formula	symmetry	functional	splitting of the top two valence bands [eV]
Rb2WSe4	Pnma, No. 62	ML-r²SCAN+rVV10	0.003
ScAs4	P41212, No. 92	ML-r²SCAN	0.001
ordered Ca3Sb1.5P0.5	P21/c, No. 14	ML-r²SCAN+rVV10	0.005
K2BaTiTe4	I-42m, No. 121	ML-r²SCAN+rVV10	0.076
La6Ni4Pt2O15	P3m1, No. 156	ML-r²SCAN	0.009
NaAlSi2N4	Pc, No. 7	ML-r²SCAN+rVV10	0.155
Mg2Ti3O8	R-3m	ML-r²SCAN	0.018
Ru(CO)6(AsF4)2	I4/m	ML-r²SCAN+rVV10	0.000
RhI2Cl	C2/m, No. 12	ML-r²SCAN+rVV10	0.258
Rb3Cd2AsO6	P1, No. 1	ML-r²SCAN	0.048
V2CdSiSe3S	Cm, No. 8	ML-r²SCAN	0.037
BiRhAu2Br12	P1, No. 1	ML-r²SCAN+rVV10	0.069
Y2Te3	R-3m, No. 166	ML-r²SCAN+rVV10	0.151
Nb2SeTeBr2	Imm2	ML-r²SCAN	0.195
RbHAl2P2O9	P21/c, No. 14	ML-r²SCAN	0.000
K6Rb4Cd5H30Os3Pd2	P-3m1	ML-r²SCAN	0.003
Rb2ZrIBr5	I4mm	ML-r²SCAN+rVV10	0.003
Al3GaCu4I4O24	C2/m	ML-r²SCAN	0.012
CIF3	Pc, No. 7	ML-r²SCAN+rVV10	0.018
Tl4AgAuBr2	I4/mmm	ML-r²SCAN+rVV10	1.019
C15H15N3O5S	P-1, No. 2	ML-r²SCAN+rVV10	0.088
KGa3Cl8	P2/c, No. 13	ML-r²SCAN+rVV10	0.000
Cs2RbPbCl5	P321	ML-r²SCAN+rVV10	1.110
Ca6N3HI2	P-3m1, No. 164	ML-r²SCAN+rVV10	0.000
(PO2)ScF4	P21/c, No. 14	ML-r²SCAN+rVV10	0.001
K3TmSi2O7	P63/mcm, No. 193	ML-r²SCAN	0.003
C2O3(SeO4)	Pmn21	ML-r²SCAN+rVV10	0.002
C12H16N6O20Zn	P-1, No. 2	ML-r²SCAN+rVV10	0.088
La3Si2O8Cl	Pnma	ML-r²SCAN	0.000
CsLiSe3	C2/c, No. 15	ML-r²SCAN+rVV10	0.168
Y2Ru2O7	Pna21, No. 33	ML-r²SCAN	0.000
Y2Tl5PS4F8	P3, No. 143	ML-r²SCAN+rVV10	0.214